Surrogate-model predictions

ML-HSE06 predicts that substitutional Mo on the Ga site directly beside one Ti atom in place of a host Ga atom in β-Ga2O3 (C2/m) (remark: shallow levels aren't counted) has a +4/+3 level, VBM-referenced of 1.04 eV. estimated HSE06 predicts that a complex of the B-on-Hf substitution and one Ca atom in place of a host Hf atom at nearest-neighbour separation in m-HfO2 (remark: shallow levels aren't counted) has a thermodynamic +1/0 level above the valence band of 0.7 eV. surrogate HSE06 gives an extra O atom between lattice sites and the Cu interstitial on neighbouring sites in monoclinic ZrO2 (remark: shallow levels aren't counted) a -1/-3 level, VBM-referenced of 4.97 eV. ML-HSE06 predicts that a single I atom replacing O paired with the Li-on-Zn substitution at nearest-neighbour distance in B4 ZnO (remark: shallow levels aren't counted) has a transition level above valence band (+3/+2) of 0.31 eV. ML-HSE06 gives the first-neighbour pair formed by an extra O atom between lattice sites and the F_O substitutional defect in α-Al2O3 (remark: shallow levels aren't counted) a transition level above valence band (-1/-3) of 8.06 eV. ML-HSE06 predicts that a nearest-neighbor pair of Ta in place of one Cd atom and substitutional Br on the Te sublattice in zinc-blende CdTe (remark: shallow levels aren't counted) has a ε(+2/+1) − E_V of 1.45 eV. ML-estimated HSE06 predicts that a P-on-O substitution complexed with an interstitial vanadium atom in low quartz (silica) (remark: shallow levels aren't counted) has a charge-state transition level (2-/-) referenced to the VBM of 7.64 eV. surrogate HSE06 gives the Be_Ti-C_O complex in rutile TiO2 (P42/mnm) (remark: shallow levels aren't counted) a thermodynamic charge transition level (+6/+4) from the valence band of 0.55 eV. estimated HSE06 gives indium at a gallium site paired with a nitrogen vacancy in wurtzite GaN (P63mc) (remark: shallow levels aren't counted) a ε(+3/+2) above the valence band maximum of 0.16 eV. ML-HSE06 predicts that the first-neighbour pair formed by the Fe_Ti substitutional defect and the Ba-on-Ti substitution in tetragonal SrTiO3 (remark: shallow levels aren't counted) has an energy of the -2/-3 transition above the valence band top of 1.57 eV. surrogate HSE06 gives a complex of Be at a Ge site and interstitial Be in quartz-type GeO2 (remark: shallow levels aren't counted) a E(+2/+1) − E_VBM of 0.54 eV. estimated HSE06 gives a single In atom replacing Ga directly beside a single Te atom replacing O in InGaZnO4 (P2/m) (an ordered alloy) (remark: shallow levels aren't counted) a +4/+2 thermodynamic level (from VBM) of 0.4 eV. ML-HSE06 predicts that the Si_Be-V_Be pair in bromellite (BeO) (remark: shallow levels aren't counted) has a ε(+2/+1) above the valence band maximum of 0.44 eV. estimated HSE06 predicts that a complex of strontium substituting for aluminum and a V_N vacancy in wurtzite AlN (P63mc) (remark: shallow levels aren't counted) has a 0/-1 ionization level above the VBM of 4.63 eV. ML-estimated HSE06 gives substitutional Pd on the Si sublattice next to Sn on the Si site in silicon (remark: shallow levels aren't counted) a E(+1/0) − E_VBM of 0.36 eV. ML-HSE06 predicts that H at an interstitial site as a nearest neighbour of one Ta atom in place of a host Si atom in β-Si3N4 (remark: shallow levels aren't counted) has a thermodynamic charge transition level (+2/0) from the valence band of 2.11 eV.